Ni host with Ru solute at T = 500 K
functional: ML-r²SCAN
free energy change per solute atom on segregation from the bulk to grain boundaries: -0.23 eV

Ag host with Mn solute at T = 550 K
functional: ML-r²SCAN
free energy change per solute atom on segregation from the bulk to grain boundaries: -0.01 eV

Al host with F solute at T = 500 K
functional: ML-r²SCAN
free energy change per solute atom on segregation from the bulk to grain boundaries: -0.77 eV

W host with K solute at T = 750 K
functional: ML-r²SCAN
free energy change per solute atom on segregation from the bulk to grain boundaries: -2.70 eV

Au host with Cl solute at T = 450 K
functional: ML-r²SCAN
free energy change per solute atom on segregation from the bulk to grain boundaries: -0.56 eV

Au host with N solute at T = 600 K
functional: ML-r²SCAN
free energy change per solute atom on segregation from the bulk to grain boundaries: -0.33 eV

Ag host with Tl solute at T = 700 K
functional: ML-r²SCAN
free energy change per solute atom on segregation from the bulk to grain boundaries: -0.24 eV

Cd in Ni at 700 K
functional: ML-r²SCAN
free energy change per solute atom on segregation from the bulk to grain boundaries: -0.72 eV

Au host with Sn solute at T = 750 K
functional: ML-r²SCAN
free energy change per solute atom on segregation from the bulk to grain boundaries: -0.32 eV

Co host with Li solute at T = 700 K
functional: ML-r²SCAN
free energy change per solute atom on segregation from the bulk to grain boundaries: -0.23 eV

Ge in Cu at 800 K
functional: ML-r²SCAN
free energy change per solute atom on segregation from the bulk to grain boundaries: -0.38 eV

Al host with N solute at T = 650 K
functional: ML-r²SCAN
free energy change per solute atom on segregation from the bulk to grain boundaries: -0.34 eV